Neural-network predictions for known or invented materials

We ran ML-HSE on NbSb3C8N8H20F24 in P1 and found that its estimated bandgap energy is 5.08 eV. When K3AsO3 in P213 is calculated with ML-HSE, the estimated bandgap energy is 5.01 eV. We ran ML-HSE06+D3 on Be11O11HF in Pmn21 and found that its estimated bandgap energy is 8.59 eV. When K2MgZn2O4 in C2/m is calculated with ML-HSE, the estimated bandgap energy is 3.63 eV.